Predictions of a model fitted to DFT (not calculations).

Task: estimate the ML-r2SCAN+rVV10 result for AlZr2Se6 (space group P-1).
Answer: hole eff. mass 1.23 mₑ

Q: What does ML-r²SCAN give for triclinic Sr2ScRuO6 (space group P1, No. 1)?
A: The hole eff. mass is 3.6 mₑ.

Q: What does ML-r2SCAN+rVV10 give for K2LaSbS4 (space group P2/m)?
A: The hole eff. mass is 0.91 mₑ.

Task: estimate the ML-r2SCAN+rVV10 result for monoclinic K3SmAs2S8 (space group P2_1, No. 4).
Answer: hole eff. mass 1.49 mₑ

Q: What does ML-r²SCAN give for orthorhombic RbNa2FeO3 (space group Cmcm, No. 63)?
A: The hole eff. mass is 12.7 mₑ.

Q: What does ML-r²SCAN give for monoclinic BaSmF5 (space group C2/c, No. 15)?
A: The hole eff. mass is 7.8 mₑ.

Q: What does ML-r²SCAN give for tetragonal Ac5Mn2Cu3Se2S3O5 (space group P4/nmm, No. 129)?
A: The hole eff. mass is 1.22 mₑ.

Q: What does ML-r²SCAN give for monoclinic Sr3Fe3W2O12 (space group P2_1/c, No. 14)?
A: The hole eff. mass is 13.2 mₑ.

Task: estimate the ML-r2SCAN+rVV10 result for monoclinic CaCuAlTe3 (space group P2_1/m, No. 11).
Answer: hole eff. mass 0.48 mₑ

Q: What does ML-r²SCAN give for RbNbO3 (space group R-3c)?
A: The hole eff. mass is 2.83 mₑ.

Task: estimate the ML-r²SCAN result for In2W3O12 (space group Pbcn).
Answer: hole eff. mass 8.6 mₑ

Task: estimate the ML-r²SCAN result for Rb3CaZn2F9 (space group P-3m1).
Answer: hole eff. mass 3.16 mₑ

Q: What does ML-r2SCAN+rVV10 give for Ta4Tl8HPbSO22 (space group P-1)?
A: The hole eff. mass is 2.90 mₑ.

Q: What does ML-r²SCAN give for orthorhombic VC3O3 (space group Fddd, No. 70)?
A: The hole eff. mass is 9.9 mₑ.

Q: What does ML-r2SCAN+rVV10 give for baryte (barium sulphate)?
A: The hole eff. mass is 5.8 mₑ.

Task: estimate the ML-r²SCAN result for monoclinic Ra4LaNd7YIn7O28 (space group P2_1/c, No. 14).
Answer: hole eff. mass 1.83 mₑ